ML estimates for real and hypothetical materials.

Calculations on Sr6GdYRh2O12 (C2221) (at 300 K) with ML-r2SCAN yield a κL along c of 3.26 W/m·K.
With ML-r2SCAN, we obtain for SrPbNiP2 (I-4m2) an interband imaginary permittivity ε″ at 1.5 eV of 15.9.